Estimated by a model fitted to DFT

We ran estimated r2SCAN on the N_Si–V_Si complex carrying total charge +3 in 4H-SiC and found that its activation energy for migration is 6.24 eV.
We ran ML-r2SCAN on C hopping via vacancies in HfO2 [P21/c] (monoclinic, on O's site, paired with a vacancy of O, charge -2) and found that its activation energy for migration is 3.2 eV.